Surrogate-model predictions

Compound & Symmetry & Case & Theory & Remark & Result \\
\hline
zinc-blende GaAs & - & Si_Ga-Mn_i complex & estimated HSE06 & - & binding energy of the pair in charge state +1 0.12 eV \\
zinc-blende ZnSe & - & complex of a Li_Zn substitution and a C atom at an interstitial site & ML-HSE06 & shallow levels aren't counted & 0/-1 thermodynamic level below the CBM 1.22 eV \\
InGaZnO4 & P2/m & Mn-on-Zn substitution as a nearest neighbour of one Li atom in place of a host Zn atom, an ordered alloy & estimated HSE06 & - & binding energy (positive if they attract) (Li_Zn(0) + Mn_Zn(+2) → Li_Zn–Mn_Zn(+2)) 0.67 eV \\
α-Ge & - & Fe in place of one Ge atom next to a vacant Ge site & ML-estimated HSE06 & shallow levels aren't counted & transition level below conduction band (-1/-2) 0.4 eV \\
monoclinic HfO2 & P21/c & Ag_Hf-La_Hf complex & ML-estimated HSE06 & - & binding energy (positive if they attract) (Ag_Hf(0) + La_Hf(0) → Ag_Hf–La_Hf(0)) 1.08 eV \\
tetragonal ZrO2 & - & +2 state of Ge atom at an interstitial site & estimated HSE06 & - & migration barrier 1.84 eV \\
bixbyite Y2O3 & - & Mg_Y-Na_Y complex & ML-predicted HSE06 & - & charge-neutral pair binding energy 1.12 eV \\
wurtzite GaN & P63mc & nearest-neighbor pair of a Fe_i interstitial and S substituting for N & ML-HSE06 & - & binding energy for S_N(+1) + Fe_i(0) → S_N–Fe_i(+1) 0.03 eV \\
HfZrO4 & Pc & substitutional cadmium on the zirconium sublattice next to silicon in place of one hafnium atom, an ordered alloy & ML-predicted HSE06 & - & pair binding energy at total charge -2 0.57 eV \\
zinc-blende SiGe & - & Zn-on-Ge substitution and the H_i defect on neighbouring sites, an ordered alloy & ML-estimated HSE06 & - & binding energy (positive if they attract) (Zn_Ge(-2) + H_i(+1) → Zn_Ge–H_i(-1)) 1.21 eV \\
hexagonal La2O3 & - & F_O-Mo_La pair & surrogate HSE06 & - & complex binding energy, F_O(+1) + Mo_La(0) → F_O–Mo_La(+1) 0.17 eV \\
AlAs & - & S atom at an interstitial site in charge state 0, zinc-blende & ML-estimated r2SCAN & - & diffusion barrier 1.3 eV \\
LiTaO3 & - & interstitial As atoms carrying total charge +5, rhombohedral & estimated r2SCAN & - & migration barrier 2.91 eV \\
HfSiO4 & I41/amd & interstitial Ag diffusion, zircon-type, charge +2 & ML-estimated r2SCAN & - & hopping barrier for long-range diffusion 0.29 eV \\
YOF & - & Be on interstitial sites in charge state +2, rhombohedral & ML-HSE06 & - & kinetic barrier to long-range diffusion 0.98 eV \\
bulk 2H-WSe2 & - & single W vacancy and interstitial Cu side by side & ML-HSE06 & - & charge-conserving binding energy for v_W(-2) + Cu_i(0) → v_W–Cu_i(-2) 1.73 eV \\
4H-SiC & - & As at a Si site next to Cl substituting for Si & ML-estimated HSE06 & shallow levels aren't counted & transition level below conduction band (-1/-2) 0 eV \\
rutile SnO2 & P42/mnm & Cl interstitial beside a F_O substitution & ML-estimated HSE06 & shallow levels aren't counted & energy of the +2/0 transition below the conduction band bottom 0.05 eV \\
quartz (SiO$_2$) & P3$_2$21 & complex of a vanadium interstitial defect and a substitutional zirconium impurity at the silicon site & ML-predicted DFT-HSE06 & - & complex binding energy (E$_F$ at midgap, > 0 is attractive) 0.4 eV \\
rock-salt MgO & - & substitutional Ga on the Mg sublattice paired with a N atom at an interstitial site & ML-HSE06 & - & binding energy (positive if they attract) (Ga_Mg(-1) + N_i(-1) → Ga_Mg–N_i(-2)) 0.26 eV \\
β-Ga2O3 & - & complex of a La atom occupying a Ga site and Si substituting for Ga & surrogate HSE06 & shallow levels aren't counted & +2/+1 level below the conduction band minimum 3.85 eV \\
bulk 2H-MoS2 & - & diffusing O interstitials carrying total charge -2 & ML-HSE06 & - & migration barrier 1.51 eV \\
NiSi2 & - & Si-site Ag with an adjacent Si vacancy, fluorite-type & ML-r2SCAN & - & migration enthalpy 1.82 eV \\
InGaAs2 & - & Li_int^+1, ordered zinc-blende & ML-predicted HSE06 & - & migration barrier 0.49 eV \\